ML estimates.

1. Ti12Cr4Ir3Ru9 [C2/c, No. 15]: ML-DFT (r2SCAN) modulus of rigidity 117 GPa
2. AsI3 (2L): ML-r2SCAN+rVV10 (remark: this method failed a lab check) interfacial work of separation 0.209 J/m²
3. P42/mnm ZnF2(100) on P-3m1 TiSe2(0001): ML-r2SCAN+rVV10 (remark: this method failed a lab check) separation work 0.22 J/m²
4. MnSnAs14 [Pnma, No. 62], substitutional Si impurity at the As site: ML-hybrid DFT (HSE06) (remark: further charges may be stable) (1+/0) charge transition level above the VBM 0.20 eV